Predictions of a model fitted to DFT.

We ran ML-r2SCAN on TiMoIr6 (P-6m2) and found that its density of states at the Fermi level with spin-orbit coupling is 0.414 per eV per atom.